Machine-learning estimates, not calculations

{"formula": "m-HfO₂", "case": "pair made of H at an interstitial site and Mn at an interstitial site", "xc": "estimated HSE06", "binding energy for (Hᵢ–Mnᵢ)⁺⁵ formed from Hᵢ⁺¹ + Mnᵢ⁺⁴ (energy cost of separating the pair) [eV]": -0.69}
{"formula": "SiC", "sg": "P63mc", "case": "Fe migration by the interstitial mechanism, 4H, charge +1", "xc": "estimated r2SCAN", "migration barrier [eV]": 2.23}